ordered SrSi<sub>0.5</sub>Ge<sub>0.5</sub>Ag<sub>2</sub>S<sub>4</sub> [No. 2]
functional: ML-r2SCAN+rVV10
bulk modulus B: 51 GPa

TiFeAsPt<sub>15</sub> [No. 12]
functional: ML-r²SCAN
bulk modulus B: 244 GPa

Fe<sub>3</sub>Lu<sub>2</sub>O<sub>7</sub> [No. 12]
functional: ML-GGA-PBEsol
bulk modulus B: 183 GPa

MgCd2Si4HgAs8 [P-1]
functional: ML-r2SCAN+rVV10
bulk modulus B: 68 GPa

Cu<sub>3</sub>Se<sub>4</sub> [No. 12]
functional: ML-r²SCAN
bulk modulus B: 61 GPa

TiPtLa<sub>2</sub> [No. 38]
functional: ML-r²SCAN
bulk modulus B: 57 GPa

Cu<sub>2</sub>LaCa<sub>2</sub> [No. 127]
functional: ML-r²SCAN
bulk modulus B: 38 GPa

MgTa56Ga7SnTe9 [I-43m]
functional: ML-r2SCAN+rVV10
bulk modulus B: 168 GPa